At the ML-HSE level, a (103) slab of Ba2 F2 Te1 (I4/mmm) (from the bulk band edges) shows an ionization potential (IP) of 4.11 eV.
At the ML-r²SCAN level, a (31-1) slab of Cs3 La2 O6 Y1 (C2/m) (from the bulk band edges) shows an ionization potential (IP) of 3.43 eV.